Machine-learning estimates, not calculations

## film of Pa-3 palladium diarsenide (100) on I4/mmm Hf₃Te₂(001)
ML-r²SCAN+rVV10 results
work of interfacial separation: 0.44 J/m^2

## film of P-3m1 magnesium iodide (0001) on Pnma SrCaSi(001)
ML-r²SCAN+rVV10 results
work of interfacial separation: 0.31 J/m^2

## I-42m Cu2CdSiTe4(001) on I-4 ZnAl2Te4(100)
ML-r²SCAN+rVV10 results
work of interfacial separation: 0.31 J/m^2

## film of P6₃/mmc Mo₂GaC(0001) on Fm-3m PtIn₂(111)
ML-r²SCAN+rVV10 results
work of interfacial separation: 2.99 J/m^2

## F-43m SiGe(110) on C2/c ZrMo2O8(001)
ML-r²SCAN+rVV10 results
work of interfacial separation: 0.95 J/m^2

## film of F-43m cadmium sulfide (110) on F-43m beryllium sulfide (110)
ML-r²SCAN+rVV10 results
work of interfacial separation: 0.4 J/m^2

## film of I4/mmm TiGa₃(101) on R-3m boron(11-20)
ML-r²SCAN+rVV10 results
remark: this method failed a lab check: work of separation
work of interfacial separation: 3.02 J/m^2

## film of P6₃22 nickel nitride (10-11) on P4/mmm iron platinum (101)
ML-r²SCAN+rVV10 results
work of interfacial separation: 3.57 J/m^2

## film of P4₂/nmc mercuric iodide (001) on I4/mmm Ca₄Sb₂O(001)
ML-r²SCAN+rVV10 results
work of interfacial separation: 0.45 J/m^2

## film of Pm-3m YZn(100) on P6/mmm magnesium diboride (10-10)
ML-r²SCAN+rVV10 results
work of interfacial separation: 4.61 J/m^2

## film of Pm-3m praseodymium hexaboride (111) on P-31c Ti₃O(0001)
ML-r²SCAN+rVV10 results
work of interfacial separation: 3.69 J/m^2

## film of Fm-3m sodium sulfide (111) on Immm RbO(001)
ML-r²SCAN+rVV10 results
work of interfacial separation: 0.22 J/m^2

## film of I4/mcm dihafnium silicide (211) on Fm-3m magnesium oxide (100)
ML-r²SCAN+rVV10 results
remark: this method failed a lab check: work of separation
work of interfacial separation: 1.12 J/m^2

## film of R-3m strontium uranate (01-12) on Fm-3m barium fluoride (111)
ML-r²SCAN+rVV10 results
work of interfacial separation: 0.49 J/m^2

## I4/mmm In(101) on P-4m2 Si3Ge(110) [diamond structure (100)]
ML-r²SCAN+rVV10 results
remark: this method failed a lab check: work of separation
work of interfacial separation: 1.66 J/m^2

## P21/c Ca3WO6(10-1) on P4/nmm BiOBr(001)
ML-r²SCAN+rVV10 results
work of interfacial separation: 0.45 J/m^2